Cu4VNb3O12F4 [P-1] by ML-r2SCAN (remark: without LO-TO splitting) => top optical phonon 954 cm-1
SnRaO3 [Pm-3m] by ML-r2SCANh (remark: without LO-TO splitting) => top optical phonon 572 cm-1
SrSi2O5 [C2/c] by ML-r2SCAN (remark: without LO-TO splitting) => top optical phonon 1099 cm-1
ZnSr5O6 [P2/m] by ML-r2SCAN (remark: without LO-TO splitting) => top optical phonon 506 cm-1
BeMgTe2 [Pna21] by ML-r2SCAN+rVV10 (remark: without LO-TO splitting) => top optical phonon 452 cm-1
Bi2Sr4Se7 [C2/m] by ML-r2SCAN+rVV10 (remark: without LO-TO splitting) => top optical phonon 182 cm-1
V2N [P-3m1] by ML-r2SCAN (remark: without LO-TO splitting) => top optical phonon 629 cm-1
TaSr2Na3O6 [C2/m] by ML-r2SCAN (remark: without LO-TO splitting) => top optical phonon 657 cm-1
SrCO2 [Pnma] by ML-r2SCAN (remark: without LO-TO splitting) => top optical phonon 1618 cm-1
ordered Sr0.5Ca0.5S [Pmmn] by ML-r2SCAN+rVV10 (remark: without LO-TO splitting) => top optical phonon 277 cm-1
SrCo2Ge2 [P-3m1] by ML-r2SCAN (remark: without LO-TO splitting) => top optical phonon 262 cm-1
Mg10Ge3O16 [R-3m] by ML-r2SCAN+U (remark: without LO-TO splitting) => top optical phonon 765 cm-1
CaCoIn [P-62m] by ML-r2SCAN (remark: without LO-TO splitting) => top optical phonon 220 cm-1
Tc3FeLaO8 [R-3m] by ML-r2SCAN+U (remark: without LO-TO splitting) => top optical phonon 704 cm-1
Cu5Ge2S7 [Cc] by ML-r2SCAN (remark: without LO-TO splitting) => top optical phonon 398 cm-1
NiZnPr2O6 [P21/c] by ML-r2SCAN+U (remark: without LO-TO splitting) => top optical phonon 637 cm-1